Estimated by a model fitted to DFT

Formula, Symmetry, System, Method, Remark, Result
InP, F-43m, "C migration by the vacancy mechanism, zinc-blende, on P's site, paired with a vacancy of P, charge 0", ML-estimated DFT-r2SCAN, -, migration barrier 2.24 eV
3C-SiC, F-43m, complex of Sb replacing C and Sb replacing C, estimated DFT-HSE06, -, "binding energy (Sb_C[+1] + Sb_C[+1] + e⁻ → (Sb_C–Sb_C)[+1], > 0 is attractive) -0.77 eV"
hexagonal GaN, -, complex of Na replacing Ga and Na replacing Ga, surrogate DFT-HSE06, -, "binding energy (Na_Ga[-2] + Na_Ga[-2] → (Na_Ga–Na_Ga)[-4], > 0 is attractive) -1.84 eV"
zinc-blende SiGe, F-43m, "Sn on Ge's site next to interstitial O, an ordered alloy", ML-predicted DFT-HSE06, -, "binding energy (Sn_Ge[0] + O_i[0] → (Sn_Ge–O_i)[0], > 0 is attractive) 0.02 eV"
bixbyite Y2O3, -, "diffusion of interstitial B, q=-1", ML-estimated DFT-HSE06, -, migration barrier 2.06 eV
alpha-quartz SiO2, P3221, As on O's site next to P on Si's site, ML-predicted DFT-HSE06, -, "binding energy (Fermi energy at mid-gap, > 0 is attractive) 2.33 eV"
alpha-Al2O3, R-3c, Ge on Al's site next to S on O's site, surrogate DFT-HSE06, -, "binding energy (Ge_Al[+1] + S_O[+4] → (Ge_Al–S_O)[+5], > 0 is attractive) -1.44 eV"
InGaZnO4, P2/m, "Si on Zn's site next to interstitial F, an ordered alloy", ML-DFT-HSE06, shallow levels aren't counted, trap level E_t − E_v (+1/+2) 0.14 eV
HfSiO4, I41/amd, Mn on Hf's site next to N on O's site, ML-DFT-HSE06, -, "binding energy (Mn_Hf[+1] + N_O[+2] → (Mn_Hf–N_O)[+3], > 0 is attractive) 1.33 eV"
beta-Si3N4, P63/m, Sn on Si's site next to Ti on Si's site, ML-DFT-HSE06, shallow levels aren't counted, trap depth E_c − E_t (-1/0) 2.21 eV
rutile SnO2, -, complex of Na replacing Sn and B replacing Sn, ML-estimated DFT-HSE06, -, "binding energy (B_Sn[0] + Na_Sn[+1] → (B_Sn–Na_Sn)[+1], > 0 is attractive) 1.92 eV"
wurtzite ZnO, P63mc, Cl on O's site next to interstitial Zn, ML-predicted DFT-HSE06, -, "binding energy (Fermi energy at the conduction band edge, > 0 is attractive) -0.62 eV"
C54 TiSi2, -, migration of the Ba_Ti–V_Ti pair, ML-predicted DFT-r2SCAN, -, migration barrier 3.88 eV
baddeleyite (ZrO2), -, complex of La replacing Zr and Ag replacing Zr, ML-DFT-HSE06, shallow levels aren't counted, trap level E_t − E_v (0/+1) 0.4 eV
hexagonal La2O3, -, "diffusion of interstitial Y, q=+3", ML-DFT-r2SCAN, -, migration barrier 1.57 eV
diamond-cubic Ge, -, complex of the Cr interstitial and a Ga substitutional, ML-estimated DFT-HSE06, shallow levels aren't counted, trap level E_t − E_v (0/+1) 0.41 eV
Si-I, -, complex of a native Si interstitial and the Ni interstitial, ML-estimated DFT-HSE06, -, "binding energy (neutral defects, > 0 is attractive) 0.79 eV"
cubic GaSb, -, complex of the Cr interstitial and the Cl interstitial, surrogate DFT-HSE06, shallow levels aren't counted, trap level E_t − E_v (-1/0) 0.66 eV
w-AlN, -, complex of O replacing N and Ga replacing N, ML-estimated DFT-HSE06, shallow levels aren't counted, trap depth E_c − E_t (+1/+2) 3.86 eV
zinc blende ZnS, F-43m, complex of the C interstitial and K replacing Zn, ML-DFT-HSE06, -, "binding energy (K_Zn[-1] + C_i[+2] → (K_Zn–C_i)[+1], > 0 is attractive) 1.6 eV"
C, Fd-3m, Be on C's site next to interstitial Ni, ML-DFT-HSE06, -, "binding energy (Be_C[-2] + Ni_i[+1] → (Be_C–Ni_i)[-1], > 0 is attractive) 3.77 eV"
zinc blende ZnTe, -, "diffusion of interstitial Sb, q=+1", estimated DFT-HSE06, -, migration barrier 0.69 eV
2H-WS2, P63/mmc, Hf on W's site next to interstitial H, estimated DFT-HSE06, -, "binding energy (Hf_W[-2] + H_i[+1] → (Hf_W–H_i)[-1], > 0 is attractive) 1.5 eV"
monoclinic HfO2, P21/c, complex of Li replacing Hf and C replacing O, surrogate DFT-HSE06, shallow levels aren't counted, trap level E_t − E_v (-1/0) 3.82 eV